Estimates for ideal, clean interfaces

At the ML-estimated r2SCAN+rVV10 level, a TaIr3(100) [Pm-3m]/PtSn(10-11) [P63/mmc] junction shows a work per unit area to separate the interface into two free surfaces of 3.9 J/m². At the ML-estimated r2SCAN+rVV10 level, I4/mcm CoSn2(100) on Cmce Ga(111) shows a work per unit area to separate the interface into two free surfaces of 1.5 J/m². According to ML-estimated r2SCAN+rVV10, the interface between Os(0001) and NaTaO3(120) (orthorhombic perovskite type) (remark: this method failed a lab check: a work of adhesion's change between two substrates) has a reversible work per unit area to separate the interface into two free surfaces of 1.1 J/m². At the ML-estimated r2SCAN+rVV10 level, Pnma Ni3B(010) on R-3c Zr3O(0001) shows a work per unit area to separate the interface into two free surfaces of 5.2 J/m². At the ML-estimated r2SCAN+rVV10 level, a ZrAl3(001) [I4/mmm]/CoGa3(100) [P42/mnm] junction shows a work per unit area to separate the interface into two free surfaces of 2.8 J/m². At the ML-estimated r2SCAN+rVV10 level, a Mo(110) [Im-3m]/MoSi2(110) [I4/mmm] junction shows a work per unit area to separate the interface into two free surfaces of 4.9 J/m². At the ML-estimated r2SCAN+rVV10 level, a VN(100) [Fm-3m]/Sn(101) [I41/amd] junction shows a work per unit area to separate the interface into two free surfaces of 0.9 J/m². At the ML-estimated r2SCAN+rVV10 level, a TaN(11-20) [P-62m]/Ca2Ga2O5(010) [Ima2] junction (remark: this method failed a lab check: work of separation) shows a work per unit area to separate the interface into two free surfaces of 1.7 J/m².